Estimated by a model fitted to DFT

Task: estimate the surrogate HSE06 result for aluminum at an indium site paired with an O_P substitution in ZB InP.
Answer: binding energy for all-neutral constituents 0.2 eV

Task: estimate the surrogate HSE06 result for Ga on the C sublattice immediately neighbouring a single H interstitial in 4H-SiC.
Answer: E_B (neutral) 2.71 eV

Q: What does ML-predicted HSE06 give for Cl at a site normally held by N with the Y-on-Ga substitution as its nearest neighbour in hexagonal GaN?
A: The binding energy (positive if they attract) (Cl_N(0) + Y_Ga(0) → Cl_N–Y_Ga(0)) is 0.14 eV.

Task: estimate the ML-predicted HSE06 result for S on O's site next to interstitial Ni in bixbyite In2O3.
Answer: binding energy for S_O(+2) + Ni_i(+2) → S_O–Ni_i(+4) -0.97 eV

Q: What does surrogate HSE06 give for a Ca atom occupying a Hf site paired with interstitial Fe in polar orthorhombic HfO2?
A: The pair binding energy (Ca_Hf(-2) + Fe_i(+2) → Ca_Hf–Fe_i(0)) is 1.2 eV.

Q: What does surrogate HSE06 give for a complex of interstitial Si and a Si atom at an interstitial site in diamond cubic Si?
A: The binding energy evaluated at the valence band's top is 1.39 eV.

Task: estimate the ML-HSE06 result for the Ge-on-Ga substitution immediately neighbouring a single Si atom replacing Ga in ZB GaAs.
Answer: binding energy of the pair in charge state +2 -0.29 eV

Q: What does ML-estimated HSE06 give for Mo at a site normally held by B paired with one Ti atom in place of a host B atom at nearest-neighbour distance in bulk hexagonal BN?
A: The neutral-state association energy is 1.24 eV.

Task: estimate the estimated HSE06 result for substitutional Hf on the Al sublattice beside Ca substituting for Al in sapphire (Al2O3).
Answer: binding energy of the pair in charge state +1 0.4 eV

Q: What does ML-predicted HSE06 give for S on N's site next to interstitial vanadium (V, which isn't a vacancy) in wurtzite AlN in P63mc?
A: The E$_{b}$ (Fermi energy at the valence band edge, positive if bound) is -1.57 eV.

Q: What does estimated HSE06 give for substitutional Li on the Si sublattice beside Ge substituting for Si in β-Si3N4?
A: The Fermi-level-dependent binding energy at the valence band's top is 0.14 eV.

Task: estimate the surrogate HSE06 result for substitutional Ti on the Zn site in the first coordination shell of Te occupying one S site in zinc-blende ZnS.
Answer: complex binding energy with E_F at the conduction band's bottom 0.41 eV

Q: What does ML-estimated HSE06 give for Y on Ge's site next to Zr on Ge's site in quartz-type GeO2?
A: The binding energy in the neutral charge state is 0.45 eV.

Task: estimate the ML-predicted HSE06 result for the 1NN complex of the Ge-on-Ga substitution with one O atom in place of a host Ga atom in β-Ga2O3.
Answer: neutral-state association energy 1.96 eV

Task: estimate the ML-HSE06 result for the In_Zr-S_O complex in Hf0.5Zr0.5O2 in hafnia's polar orthorhombic form, with Hf and Zr in alternate (001) planes.
Answer: binding energy for E_F pinned at the host's own trapped hole's level 1.41 eV

Q: What does ML-predicted HSE06 give for Lu on Ga's site next to interstitial Ni in zinc-blende GaSb in F-43m?
A: The Fermi-level-dependent binding energy at mid-gap is 0.1 eV.

Q: What does surrogate HSE06 give for Nb on Zr's site next to Ti on Zr's site in monoclinic ZrO2 in P21/c?
A: The complex binding energy with E_F at the conduction band's bottom is -0.26 eV.